W8Ni3Zn2O25(010) (#18) was studied in ML-r2SCAN meta-GGA, where its surface energy σ equals 0.92 J m-2.
P at the Ge position in ordered Si1.5Ge1.5N4 (#36) (Δμ at the growth limit of lowest defect ΔH_f) was studied in ML-r²SCAN with HSE06 band edges (remark: further charges may be stable), where its defect formation energy at mid-gap equals 0.34 eV.
a trigonal SiO2 (10-10)/CaS (100) stack was studied in ML-r²SCAN+rVV10 with HSE06 band edges, where its ΔE_v (SiO2 relative to CaS) equals -2.48 eV.
non-crystalline Zn0.55Ga0.3In0.15Ox was studied in ML-r²SCAN+rVV10 (remark: a learned potential made the glass), where its mass density ρ_m equals 5.66 g cm⁻³.